Estimates, from a fitted model

compound | ML-estimated bulk modulus [GPa]
SrMoH2O5, 45.9
Nb3Al0.3234In0.2156Te4, 68
Dy2Al4O9, 188
Ti3Si0.6Ge0.4C2, 173
Mn3Ga2(SiO4)3, 172
Cr2NbO6, 199
Bi2Ge1.4Si0.6O7, 75
Ag0.87Ge0.13, 99
ErP12Ru4, 181
Ti4N3, 236
K0.54Sr0.46Mg0.18Ti0.82Ge2O6, 94
Na2MnZnO4, 98
Eu3Mn3Se2O13, 88
CaCu2, 64
Ga1.974Mn0.026Se3, 45.7
Mo2.98Ir1.02, 301
KMg4, 23.2
CdTe0.94Se0.06, 41.8
BaMg(GeO3)2, 84
Ho6ZrVNi4Sn18, 85
Zn0.99Mn0.01O, 143
Sr4YbPtPO10, 104
Au3Sb, 108
Dy2Ru2O7, 199